Estimated by a model fitted to DFT

ML-estimated HSE06 gives Sn(Al)–Mg(Al) in α-aluminium oxide [R3̄c, no. 167] a binding energy Eb (n-type limit, EF = Ec, positive = bound) of -0.31 eV.
ML-HSE06 predicts that S(Si)–Mg(Si) in Si (elemental silicon) has a binding energy Eb (EF = Ev + Eg/2, positive = bound) of 2.73 eV.